Just to confirm, the room-temperature ML-estimated lattice component of the thermal conductivity of HGeNi2 is 4.90 W/(m K).

It is well established that the ML-estimated lattice thermal conductivity of Ni1 O1 Sm1 Te1 is 4.1 W/(m K).